Estimates, from a fitted model

For each compound: ML-estimated thermal conductivity λ [W m⁻¹ K⁻¹]; ML-estimated Debye temperature [kelvins]; ML-estimated highest phonon frequency [cm⁻¹]; ML-estimated average atomic volume [Å³]; ML-estimated incompressibility [GPa]
LiYb0.1Y0.9Se2 = 1.98, 260, 264, 23, 42.6
BaMg2Sb2AsP = 1.14, 240, 338, 27, 41.2
CsKTe = 0.85, 120, 108, 47, 12.6
Se4TaTl3 = 0.339, 100, 251, 30, 22.2
KBeBi = 6.3, 220, 552, 29, 27.8
EuCr2Si = 5.6, 300, 349, 18.8, 63
C6Br6 = 2.70, 170, 1342, 21, 12.1
AgBS2 = 1.51, 280, 716, 16.6, 79
CsAg2F3 = 0.471, 160, 314, 19.6, 33.7
BiSbPt = 3.54, 240, 176, 24, 135
TaSnRu [F-43m] = 11.2, 260, 217, 19.7, 170
C4F3H4LiO6Se = 1.45, 270, 2962, 11.1, 15.7
LiY0.3Lu0.7F4 = 3.88, 370, 502, 11.7, 85
Se2Rh0.546Ir0.364 = 3.40, 250, 264, 18.6, 115
Cu0.45Li0.05Ag0.45InTe2 = 1.39, 170, 235, 31, 38.2
Y2Se3 = 2.59, 250, 224, 28, 55
Ca1.004Mg0.982Fe0.011Mn0.0029V0.0001C2O6 = 5.7, 580, 1472, 10.6, 98
YCoGa = 6.8, 330, 246, 18.2, 86
ZnSnP0.97As1.03 = 3.85, 310, 336, 24, 66
ErFeAg2SeO6 = 1.31, 300, 751, 13.3, 103
KSrSb [P-62m] = 1.35, 210, 149, 37, 26.3
AlSn [C2/m] = 32.2, 270, 273, 24, 56
CuH5CSCl2O2 = 1.09, 260, 3222, 13.0, 16.5
KSbP2 = 1.88, 220, 463, 29, 20.6
FeSb = 5.6, 320, 255, 17.7, 84
MnTi2P5 = 7.1, 590, 454, 14.6, 130
MgSi2B3HO9 = 5.2, 720, 1956, 9.6, 102
TeCl3 = 0.80, 140, 340, 30, 10.8
Cs2YLuF8 = 1.60, 250, 475, 18.5, 46.1
NaGe3I12Br = 0.429, 110, 262, 41, 11.2
Ho3FeAs4 = 2.47, 270, 229, 21, 91
Cd2Ge = 12.1, 230, 144, 23, 59